Machine-learning estimates, not calculations

monoclinic ScTaO4(010)/rhombohedral ScBO3(10-11)
functional: ML-predicted r2SCAN+rVV10
work of separation per unit area: 1.42 J/m²

tetragonal NbAs(103)/cubic RbCl(100)
functional: ML-predicted r2SCAN+rVV10
remark: this method failed a lab check: work of separation
work of separation per unit area: 0.36 J/m²

fcc Ag(111)/bcc Ta(111)
functional: ML-predicted r2SCAN+rVV10
work of separation per unit area: 2.81 J/m²

cubic PdCu3(110)/orthorhombic BaZnF4(010)
functional: ML-predicted r2SCAN+rVV10
remark: this method failed a lab check: work of separation
work of separation per unit area: 0.54 J/m²

hexagonal Ho(10-11)/monoclinic Ir4Si5(100)
functional: ML-predicted r2SCAN+rVV10
work of separation per unit area: 3.79 J/m²

fcc Au(111)/pyrite-type CuS2(110)
functional: ML-predicted r2SCAN+rVV10
work of separation per unit area: 0.88 J/m²

Fm-3m NdS(100) on I-42m Cu2ZnSiTe4(001)
functional: ML-predicted r2SCAN+rVV10
remark: this method failed a lab check: work of separation
work of separation per unit area: 1 J/m²

trigonal HfSe2(0001)/zircon-type TaBO4(100)
functional: ML-predicted r2SCAN+rVV10
work of separation per unit area: 0.29 J/m²

Pnma FeB(210) on I-4 Zr3Te(100)
functional: ML-predicted r2SCAN+rVV10
work of separation per unit area: 2.85 J/m²

hexagonal LaGa2(10-11)/orthorhombic Cu2GeTe3(010)
functional: ML-predicted r2SCAN+rVV10
work of separation per unit area: 1.3 J/m²

hexagonal PtSn(10-10)/rhombohedral RbSmSe2(10-11)
functional: ML-predicted r2SCAN+rVV10
remark: this method failed a lab check: work of separation
work of separation per unit area: 0.59 J/m²

CsCl-type TbZn(110)/orthorhombic BaZnF4(010)
functional: ML-predicted r2SCAN+rVV10
remark: this method failed a lab check: work of separation
work of separation per unit area: 0.92 J/m²

orthorhombic Co2Si(001)/cubic Lu2Ti2O7(110)
functional: ML-predicted r2SCAN+rVV10
remark: this method failed a lab check: work of separation
work of separation per unit area: 1.63 J/m²

Pnma PtSi(011) on Pm-3m Po(100)
functional: ML-predicted r2SCAN+rVV10
work of separation per unit area: 1.08 J/m²

P4/mmm NbRu(110) on P4/mcc TaTe4(100)
functional: ML-predicted r2SCAN+rVV10
work of separation per unit area: 2.01 J/m²

cubic LuPd(110)/CrB-type NiB(110)
functional: ML-predicted r2SCAN+rVV10
work of separation per unit area: 3.31 J/m²

hexagonal CdSe(0001)B/trigonal CaI2(0001)
functional: ML-predicted r2SCAN+rVV10
work of separation per unit area: 0.26 J/m²

CaMoO4(001) covered by Ir(001)
functional: ML-predicted r2SCAN+rVV10
remark: this method failed a lab check: a work of adhesion's change between two substrates
interface separation energy: 1.18 J/m²

B2 YAg(110)/cubic V3Sb(110)
functional: ML-predicted r2SCAN+rVV10
work of separation per unit area: 3.26 J/m²

Pm-3m TmAu(110) on Pna21 CdP2(100)
functional: ML-predicted r2SCAN+rVV10
remark: this method failed a lab check: work of separation
work of separation per unit area: 1.65 J/m²

hexagonal NbN(10-10)/orthorhombic BaPd(010)
functional: ML-predicted r2SCAN+rVV10
work of separation per unit area: 1.5 J/m²

P63/mmc Dy(0001) on Pm-3m NiAl(110)
functional: ML-predicted r2SCAN+rVV10
work of separation per unit area: 2.9 J/m²

WC-type MoP(10-10)/tetragonal RbAlF4(111)
functional: ML-predicted r2SCAN+rVV10
remark: this method failed a lab check: work of separation
work of separation per unit area: 0.29 J/m²

Cmcm TlI(010) on R3m InGaZnO4(11-20)
functional: ML-predicted r2SCAN+rVV10
work of separation per unit area: 0.54 J/m²